Q: What does ML-r²SCAN give for GaHg2KTe4(0001) (P3121)?
A: The IP is 4.6 eV.

Q: What does ML-r²SCAN give for the (11-20) surface of BaCI (P-3m1)?
A: The IP is 5.2 eV.

Q: What does ML-r²SCAN give for O3BGe(10-10) (P63/mmc)?
A: The IP is 6.6 eV.

Q: What does ML-r²SCAN give for Gd2Be3Cl12(110) (P4122)?
A: The IP is 8.1 eV.

Q: What does ML-r2SCAN+rVV10 give for the (102) surface of CuGaSi2As4 (I-4)?
A: The IP is 5.1 eV.

Task: estimate the ML-r²SCAN result for W2MoBaO6(031) (Cm).
Answer: IP 3.6 eV

Q: What does ML-r²SCAN give for GaInMgTe4(010) (Pccm)?
A: The IP is 5.6 eV.

Q: What does ML-r²SCAN give for In3Y4Ca4Cs9O19(001) (C2/m)?
A: The IP is 1.7 eV.

Q: What does ML-r²SCAN give for Nb8PbO21(100) (P2/c)?
A: The IP is 6.4 eV.

Q: What does ML-r2SCAN+rVV10 give for the (1-20) surface of Sr2GaN3 (P-1)?
A: The IP is 2.7 eV.

Q: What does ML-r2SCAN+rVV10 give for the (201) surface of Sr2HfS4 (Cmmm)?
A: The IP is 5.2 eV.

Q: What does ML-r²SCAN give for the (10-11) surface of Ba4ScAgGeSe4 (P3m1)?
A: The IP is 3.1 eV.